Surrogate-model predictions

monoclinic HfO2, empty O lattice site in the first coordination shell of the Li interstitial
functional: ML-predicted HSE06
remark: shallow levels aren't counted
transition level above valence band (+3/+1): 3.4 eV

zinc-blende InP in F-43m, In monovacancy directly beside one B atom in place of a host In atom
functional: ML-HSE06
remark: shallow levels aren't counted
(0/-1) level measured from the valence band maximum: 0.58 eV

bixbyite In2O3, Mo on In's site next to interstitial Cu
functional: ML-predicted HSE06
remark: shallow levels aren't counted
ε(+2/+1) referenced to the valence band edge: 2.44 eV

wurtzite AlN, lithium in place of one aluminum atom next to substitutional lutetium on the aluminum sublattice
functional: ML-predicted HSE06
remark: shallow levels aren't counted
E(0/-1) − E_VBM: 1.17 eV

C in Fd-3m, Al_C-Na_i complex
functional: ML-estimated HSE06
remark: shallow levels aren't counted
transition level above valence band (+1/0): 0.4 eV

cubic BAs, P replacing a B atom next to a N interstitial
functional: ML-HSE06
remark: shallow levels aren't counted
transition level above valence band (0/-1): 1.67 eV

h-BN in P63/mmc, B occupying one N site in the first coordination shell of Na at a site normally held by B
functional: ML-estimated HSE06
remark: shallow levels aren't counted
ε(+3/+2) referenced to the valence band edge: 0.4 eV

HfSiO4 in I41/amd, Fe substituting for Si immediately neighbouring P at a site normally held by Hf
functional: ML-predicted HSE06
remark: shallow levels aren't counted
location of ε(+3/+2) above the valence band edge: 0.21 eV

β-Ga2O3, arsenic in place of one oxygen atom next to germanium substituting for gallium
functional: ML-HSE06
remark: shallow levels aren't counted
ε(+4/+2) referenced to the valence band edge: 1.25 eV

tungstenite (WS2) in P63/mmc, Mo on W's site next to interstitial Fe
functional: estimated HSE06
remark: shallow levels aren't counted
+2/+1 level, VBM-referenced: 0.28 eV

diamond-cubic Ge in Fd-3m, substitutional Zn on the Ge site in the first coordination shell of In on the Ge sublattice
functional: estimated HSE06
remark: shallow levels aren't counted
transition level above valence band (-1/-2): 0.33 eV

c-Si, Cl interstitial immediately neighbouring the Pt-on-Si substitution
functional: ML-estimated HSE06
remark: shallow levels aren't counted
energy of the +1/0 transition above the valence band top: 0.58 eV

2H-WSe2, F on Se's site next to Fe on W's site
functional: estimated HSE06
remark: shallow levels aren't counted
transition level for +1/-1 relative to the VBM: 0.49 eV

HfZrO4 in Pc, Sr at a site normally held by Zr and the V_Hf defect side by side, an ordered alloy
functional: ML-predicted HSE06
remark: shallow levels aren't counted
ε(-2/-4) above the valence band maximum: 2.09 eV

wurtzite GaN in P63mc, single Co interstitial and the Ge_Ga substitutional defect side by side
functional: estimated HSE06
remark: shallow levels aren't counted
location of ε(+3/+2) above the valence band edge: 0.75 eV

2H-MoS2, 1NN complex of an extra F atom between lattice sites with substitutional Ta on the Mo site
functional: surrogate HSE06
remark: shallow levels aren't counted
E(-1/-2) − E_VBM: 0.36 eV

rock-salt MgO, Cd_Mg-Ni_i complex
functional: ML-estimated HSE06
remark: shallow levels aren't counted
+2/+1 ionization level above the VBM: 2.24 eV

quartz-type GeO2, In_Ge-Li_i pair
functional: ML-predicted HSE06
remark: shallow levels aren't counted
energy of the +1/0 transition above the valence band top: 0.57 eV

monoclinic ZrO2 in P21/c, Be atom occupying a Zr site next to C at an O site
functional: ML-estimated HSE06
remark: shallow levels aren't counted
+4/+2 level, VBM-referenced: 2.54 eV

α-quartz SiO2, Hf_Si substitution paired with Sr substituting for Si
functional: ML-HSE06
remark: shallow levels aren't counted
ε(-1/-2) − E_V: 3.61 eV

4H-SiC in P63mc, interstitial C atom paired with the F_C substitutional defect at nearest-neighbour distance
functional: ML-estimated HSE06
remark: shallow levels aren't counted
0/-1 ionization level above the VBM: 2.63 eV

β-Si3N4, Sn substituting for Si paired with an interstitial Mn atom at nearest-neighbour distance
functional: surrogate HSE06
remark: shallow levels aren't counted
transition level above valence band (+1/0): 2.87 eV

fluorite CaF2, Be on Ca's site next to Na on Ca's site
functional: ML-estimated HSE06
remark: shallow levels aren't counted
transition level above valence band (-2/-3): 9.16 eV

zinc-blende GaP, B_Ga-Mn_Ga pair
functional: estimated HSE06
remark: shallow levels aren't counted
transition level above valence band (-1/-2): 2.23 eV

zinc-blende GaAs, nearest-neighbor pair of interstitial Li and Cl in place of one As atom
functional: ML-estimated HSE06
remark: shallow levels aren't counted
+3/+1 ionization level above the VBM: 0.56 eV

α-Al2O3, Hf_Al-Y_Al complex
functional: ML-estimated HSE06
remark: shallow levels aren't counted
transition level above valence band (+2/+1): 0.12 eV

rutile SnO2, As on O's site next to Ta on Sn's site
functional: ML-HSE06
remark: shallow levels aren't counted
thermodynamic charge transition level (+4/+2) from the valence band: 1.03 eV

wurtzite ZnO, Cd_Zn-Sn_Zn complex
functional: ML-HSE06
remark: shallow levels aren't counted
thermodynamic charge transition level (+2/+1) from the valence band: 2.32 eV

tetragonal SrTiO3, first-neighbour pair formed by an extra O atom between lattice sites and Si at a site normally held by Ti
functional: estimated HSE06
remark: shallow levels aren't counted
0/-2 charge-state transition energy above the VBM: 2.27 eV